Learned estimates of DFT results for real and hypothetical materials

formula & space group & method & estimated band gap [eV] \\
\hline
Rb$_{2}$Pb$_{2}$BiSb & P3m1 & ML-r2SCAN+rVV10 & 0.3 \\
Sc$_{5}$Co & Cmcm & ML-DFT-r2SCAN & 0.0 \\